Neural-network predictions for known or invented materials (not simulated directly):

Q: What does ML-r2SCAN meta-GGA give for La5Zr2 (C2/c)?
A: The N(E_F) is 1.18 per eV per atom.

Q: What does ML-r2SCAN meta-GGA give for Sc2Mn4AlGe (R-3m)?
A: The N(E_F) is 0.651 per eV per atom.

Task: estimate the ML-r2SCAN meta-GGA result for PtY2In2 (Cmcm, orthorhombic).
Answer: N(E_F) 0.518 per eV per atom

Task: estimate the ML-r2SCAN meta-GGA result for MgZr2Nb (C2/m).
Answer: N(E_F) 1.00 per eV per atom

Q: What does ML-r2SCAN meta-GGA give for La5Si4 (C2/m, monoclinic)?
A: The N(E_F) is 0.655 per eV per atom.

Task: estimate the ML-r2SCAN+rVV10 result for Ba6GeY2 (C2/m, monoclinic).
Answer: N(E_F) 0.72 per eV per atom

Q: What does ML-r2SCAN meta-GGA give for SrAg4Ni2 (P21/m)?
A: The N(E_F) is 0.474 per eV per atom.

Q: What does ML-r2SCAN meta-GGA give for CrNi18Ag3Sn2Au2 (P21/m, monoclinic)?
A: The N(E_F) is 0.85 per eV per atom.

Task: estimate the ML-r2SCAN meta-GGA result for Ta2Ni3Ir3 (Pmmm, orthorhombic).
Answer: N(E_F) 0.406 per eV per atom

Task: estimate the ML-r2SCAN meta-GGA result for CrRh6Cu (Fm-3m, cubic).
Answer: N(E_F) 0.95 per eV per atom

Task: estimate the ML-r2SCAN meta-GGA result for Sc2Cu2Sb (Immm, orthorhombic).
Answer: N(E_F) 0.609 per eV per atom

Q: What does ML-r2SCAN meta-GGA give for BaC13 (Fm-3c, cubic)?
A: The N(E_F) is 0.141 per eV per atom.